# Machine-learning estimates for real and hypothetical materials (not first-principles results)

| crystal | space group | method | longitudinal sound speed [km/s] |
|---|---|---|---|
| Ca$_2$O$_8$Sn$_3$ | C2/m | ML-r2SCAN meta-GGA | 6.0 |
| Y2CoFe3Ge4 | P-4m2 | ML-r2SCAN meta-GGA | 5.2 |